Estimated by a model fitted to DFT

surrogate hybrid DFT (HSE06) gives a pair made of silver on a lattice site and boron on a lattice site in c-silicon (remark: shallow levels aren't counted) a transition level above valence band (+1/0) of 0.08 eV.

estimated hybrid DFT (HSE06) predicts that K on Si's site next to Sn on C's site in 4H-SiC (space group P63mc) (remark: shallow levels aren't counted) has a transition level above valence band (+1/0) of 0.88 eV.

ML-predicted hybrid DFT (HSE06) gives Nb on Ga's site next to interstitial Be in wurtzite GaN (space group P63mc) (remark: shallow levels aren't counted) a transition level above valence band (+2/+1) of 2.93 eV.

surrogate hybrid DFT (HSE06) gives a pair made of aluminum-site hafnium and a carbon interstitial defect in w-aluminum nitride (remark: shallow levels aren't counted) a transition level above valence band (0/-1) of 3.19 eV.

estimated hybrid DFT (HSE06) predicts that a pair made of aluminum-site beryllium and lanthanum-site antimony in rhombohedral lanthanum aluminate (remark: shallow levels aren't counted) has a transition level above valence band (+1/-1) of 3.29 eV.

estimated hybrid DFT (HSE06) gives a pair made of gallium-site aluminum and arsenic-site fluorine in ZB gallium arsenide (remark: shallow levels aren't counted) a transition level above valence band (+2/0) of 0.64 eV.

ML-hybrid DFT (HSE06) gives a pair made of indium-site silicon and a nitrogen interstitial defect in cubic indium oxide (remark: shallow levels aren't counted) a transition level above valence band (+3/+2) of 1.05 eV.

surrogate hybrid DFT (HSE06) predicts that a pair made of oxygen-site sulfur and oxygen-site tellurium in wurtzite zinc oxide (remark: shallow levels aren't counted) has a transition level above valence band (+2/+1) of 0.55 eV.

ML-hybrid DFT (HSE06) gives Ag on Mo's site next to interstitial Co in 2H-MoS2 (space group P63/mmc) (remark: shallow levels aren't counted) a transition level above valence band (-1/-2) of 1.03 eV.

ML-hybrid DFT (HSE06) gives a pair made of zinc-site gallium and a hydrogen interstitial defect in zinc-blende ZnSe (space group F-43m) (remark: shallow levels aren't counted) a transition level above valence band (+2/0) of 1.1 eV.

surrogate hybrid DFT (HSE06) predicts that In on Si's site next to Sn on Si's site in HfSiO4 (space group I41/amd) (remark: shallow levels aren't counted) has a transition level above valence band (-1/-3) of 5.91 eV.

ML-hybrid DFT (HSE06) gives a pair made of silicon-site calcium and a native silicon interstitial in disilicon dinitride oxide (Si2N2O) (space group Cmc2_1) (remark: shallow levels aren't counted) a transition level above valence band (-1/-2) of 5.06 eV.

ML-hybrid DFT (HSE06) gives a pair made of oxygen-site carbon and the germanium vacancy in rutile germanium dioxide (remark: shallow levels aren't counted) a transition level above valence band (+4/+2) of 1.02 eV.

estimated hybrid DFT (HSE06) gives a pair made of lanthanum-site boron and lanthanum-site iron in hexagonal lanthanum oxide (space group P-3m1) (remark: shallow levels aren't counted) a transition level above valence band (-1/-3) of 4.58 eV.

surrogate hybrid DFT (HSE06) predicts that a pair made of oxygen-site tellurium and a nickel interstitial defect in wurtzite beryllium oxide (remark: shallow levels aren't counted) has a transition level above valence band (+4/+3) of 0.41 eV.

surrogate hybrid DFT (HSE06) gives a pair made of oxygen-site selenium and a vanadium interstitial defect in ferroelectric orthorhombic hafnium oxide (remark: shallow levels aren't counted) a transition level above valence band (+3/+2) of 2.68 eV.